Approximate values from a learned model for materials that may not exist

[ML-r2SCAN+rVV10] cubic ScSb(100) on cubic GaAs(100) (remark: this method failed a lab check): work of separation = 1.1 J/m²
[ML-DFT (r2SCAN)] LaIr2Zn4 (P42/mnm): bulk modulus = 124 GPa
[ML-HSE06 + SOC] CdS0.3125Se0.625Te0.0625/In0.0625Al0.9375As0.3125Sb0.6875 on CdS0.6875Te0.3125(001) (remark: this method failed a lab check): electron barrier from the first layer into the second = 1.1 eV
[ML-r2SCAN+rVV10] GaAuH₃ (001) (Cmmm): surface energy = 0.3 J/m²